| formula | functional | remark | estimated bandgap with tail states [eV] |
|---|---|---|---|
| a-Si0.58Al0.42OxNy (N/(N+O) = 0.22) | ML-r²SCAN | a learned potential made the glass | 3.74 |
| amorphous S57Sr43 oxide | ML-HSE | a learned potential made the glass | 5.33 |